Predictions of a model fitted to DFT for real and hypothetical materials (not calculations)

Within ML-DFT-HSE06, substitutional Mg on the Nd site ($\mathrm{Mg_{Nd}}$) in MoNdO$_4$Br in P-1 (remark: further charges may be stable; 4f levels left out) is found to have a transition level above valence band (0/-1) of 0.9 eV. Within ML-DFT-HSE06, Ag vacancy in AgCd2AlSe4 in I-42m (remark: further charges may be stable) is found to have a transition level above valence band (0/-1) of 0.1 eV. Substitutional Ru on the Nb site ($\mathrm{Ru_{Nb}}$) in NbO$_5$As in P4/n was studied in ML-DFT-HSE06 (remark: further charges may be stable), where its transition level above valence band (0/-1) equals 2.5 eV. Substitutional Ga on the Ge site ($\mathrm{Ga_{Ge}}$) in Cs$_2$Ge$_2$S$_5$ in C2/c was studied in ML-r2SCAN+rVV10 with HSE06 band edges (remark: further charges may be stable), where its transition level above valence band (0/-1) equals 1.3 eV. Substitutional N on the Se site ($\mathrm{N_{Se}}$) in Ga$_2$TeSe$_2$ in I4$_1$md was studied in ML-r2SCAN+rVV10 with HSE06 band edges (remark: further charges may be stable), where its transition level above valence band (0/-1) equals 0.7 eV. S vacancy in SrZnAl2S5 in P21 was studied in ML-DD-RSH-CAM (remark: further charges may be stable), where its transition level above valence band (0/-1) equals 4.2 eV. Substitutional Ca on the Rb site ($\mathrm{Ca_{Rb}}$) in Rb$_4$HCl$_3$ in Cmmm was studied in ML-DFT-HSE06 (remark: further charges may be stable), where its transition level above valence band (0/-1) equals 4.6 eV. Substitutional Cr on the Al site ($\mathrm{Cr_{Al}}$) in Al$_4$Ba$_3$O$_9$ in P-1 was studied in ML-r2SCAN with HSE06 band edges (remark: further charges may be stable), where its transition level above valence band (0/-1) equals 4.6 eV. Within ML-r2SCAN with HSE06 band edges, Li on Mg's site in CaMg(AsO4)F in C2/c (remark: further charges may be stable) is found to have a transition level above valence band (0/-1) of 1.8 eV. Substitutional Si on the O site ($\mathrm{Si_{O}}$) in CaAl$_2$O$_4$ (calcium monoaluminate) in P2$_1$/m was studied in ML-DFT-HSE06 (remark: further charges may be stable), where its transition level above valence band (0/-1) equals 4.1 eV. Within ML-DD-RSH-CAM, an As monovacancy ($\mathrm{V_{As}}$) in Al$_4$Cd$_8$Si$_5$Sn$_3$As$_{20}$ in P-1 (remark: further charges may be stable) is found to have a transition level above valence band (0/-1) of 0.8 eV. Within ML-DFT-HSE06, a Ta-on-Mg antisite defect ($\mathrm{Ta_{Mg}}$) in TaMg$_2$P$_3$ in Cmc2$_1$ (remark: further charges may be stable) is found to have a transition level above valence band (0/-1) of 2.0 eV. Within ML-r2SCAN with HSE06 band edges, substitutional N on the O site ($\mathrm{N_{O}}$) in RbOH·H$_2$O in Cmc2$_1$ (remark: further charges may be stable) is found to have a transition level above valence band (0/-1) of 2.4 eV. Within ML-DD-RSH-CAM, Sn on Si's site in KBaYSi2O7 in P21/c (remark: further charges may be stable) is found to have a transition level above valence band (0/-1) of 6.6 eV. Ca on Zr's site in Cu2ZrSiSe2S2 in Fmm2 was studied in ML-r2SCAN with HSE06 band edges (remark: further charges may be stable), where its transition level above valence band (0/-1) equals 0.0 eV. Substitutional C on the P site ($\mathrm{C_{P}}$) in Al$_2$Ca$_5$P$_6$ in Pbam was studied in ML-r2SCAN with HSE06 band edges (remark: further charges may be stable), where its transition level above valence band (0/-1) equals 0.5 eV. Within ML-r2SCAN with HSE06 band edges, a Zn monovacancy ($\mathrm{V_{Zn}}$) in ZnP$_2$ (zinc diphosphide) in Pcca (remark: further charges may be stable) is found to have a transition level above valence band (0/-1) of 0.4 eV. A H monovacancy ($\mathrm{V_{H}}$) in Si$_4$H$_6$N$_7$NaO$_2$ in P2$_1$/c was studied in ML-r2SCAN+rVV10 with HSE06 band edges (remark: further charges may be stable), where its transition level above valence band (0/-1) equals 2.1 eV. The O self-interstitial ($\mathrm{O_{i}}$) in zircon erbium vanadate was studied in ML-r2SCAN with HSE06 band edges (remark: further charges may be stable; 4f levels left out), where its transition level above valence band (0/-1) equals 3.0 eV. An Ag monovacancy ($\mathrm{V_{Ag}}$) in CuAgY$_2$O$_4$ in C2/m was studied in ML-DFT-HSE06 (remark: further charges may be stable), where its transition level above valence band (0/-1) equals 0.4 eV. Within ML-DD-RSH-CAM, substitutional N on the O site ($\mathrm{N_{O}}$) in pyrite-type magnesium dioxide (remark: further charges may be stable) is found to have a transition level above valence band (0/-1) of 5.2 eV. Mg on Ga's site in Ga2GeTe in I-42d was studied in ML-r2SCAN+rVV10 with HSE06 band edges (remark: further charges may be stable), where its transition level above valence band (0/-1) equals 0.1 eV. Within ML-DFT-HSE06, B on Sb's site in ZrRhSb in F-43m (remark: further charges may be stable) is found to have a transition level above valence band (0/-1) of 0.4 eV. Within ML-DFT-HSE06, substitutional Fe on the In site ($\mathrm{Fe_{In}}$) in In$_2$Se$_3$ (diindium triselenide) in Cc (remark: further charges may be stable) is found to have a transition level above valence band (0/-1) of 0.8 eV.